Estimated by a model fitted to DFT

cubic KZnF3 (100) on top of chalcopyrite-type CuPN2 (101) by surrogate r2SCAN+rVV10 -> work of separation (WoS) 0.99 J m⁻²
Im-3m Li(110) on I4/mmm TiGa3(001) by surrogate r2SCAN+rVV10 -> work of separation (WoS) 2.02 J m⁻²
cubic Nb3Sn (110) on top of antifluorite K2S (110) by surrogate r2SCAN+rVV10 (remark: this method failed a lab check: work of separation) -> work of separation (WoS) 1.35 J m⁻²
orthorhombic VB (010) on top of monoclinic Ir4Si5 (001) by surrogate r2SCAN+rVV10 -> work of separation (WoS) 4.83 J m⁻²
I41/amd Sn(110) on Fm-3m Rh(100) by surrogate r2SCAN+rVV10 -> work of separation (WoS) 3.77 J m⁻²
rhombohedral B (11-20) on top of orthorhombic Sr2SnS4 (010) by surrogate r2SCAN+rVV10 -> work of separation (WoS) 1.48 J m⁻²
D03 LaMg3 (110) on top of orthorhombic ZrGe2 (010) by surrogate r2SCAN+rVV10 -> work of separation (WoS) 2.58 J m⁻²
cubic HoTl (110) on top of hexagonal Ti (0001) by surrogate r2SCAN+rVV10 -> work of separation (WoS) 2.95 J m⁻²
Im-3m W(111) on P6/mmm ZrB2(10-11) by surrogate r2SCAN+rVV10 -> work of separation (WoS) 3.88 J m⁻²
cubic HoTl (110) on top of trigonal HfS2 (0001) by surrogate r2SCAN+rVV10 (remark: this method failed a lab check: work of separation) -> work of separation (WoS) 1.25 J m⁻²
Fd-3m LuIr2(100) on Pm-3m NbIr3(100) by surrogate r2SCAN+rVV10 -> work of separation (WoS) 5.35 J m⁻²
trigonal IrGe4 (0001) on top of trigonal Ti2O (01-11) by surrogate r2SCAN+rVV10 -> work of separation (WoS) 3.21 J m⁻²